Estimates, from a fitted model

Columns: ML-estimated Debye θ [kelvin]; ML-estimated formation energy [eV/atom]; ML-estimated compression modulus [GPa]; ML-estimated thermal conductivity [W/(m K)]
Pd0.45Rh0.55 (#225): 391 0.01 228 91
Re7Y3: 245 -0.18 209 12.0
RuC (ruthenium carbide): 587 0.11 314 73
Pm-3m CsCl0.25Br0.75: 151 -2.16 16.4 0.75
Ce2Cr2CuSeS6: 300 -1.47 74 1.27
Fe0.78Ga0.22: 374 -0.11 141 23.6
Hf6BrO: 227 -1.10 135 2.74
Mo5P0.1B2.9: 569 -0.39 302 32.2
HfPSN3 (#225): 444 -0.99 132 7.5
Mo2.4Ir1.6: 399 -0.19 314 23.7
Tl5VO5: 133 -1.28 24.6 0.79
Cr2Sb: 311 -0.03 92 9.6
Hf1.03Ni2Sn1.97: 281 -0.47 134 20.4
YRhAl5: 508 -0.65 101 42.2
Y3TaCu3O10: 462 -2.69 143 2.79
Ba3CuPtO6: 299 -2.09 103 1.40
Pd3Tl2: 198 -0.30 109 15.5
SrCo2Sb2: 222 -0.46 53 11.3
CaMg2P2: 470 -1.12 58 6.7
Ga(ScSn)6: 310 -0.72 75 13.8
CrTe3Sn: 181 -0.31 33.2 1.20
Tm2Mg: 206 -0.08 46.9 13.3
La3Mn4Hg13: 152 -0.27 63 8.3
CNbTiTaZr: 301 -0.47 157 20.6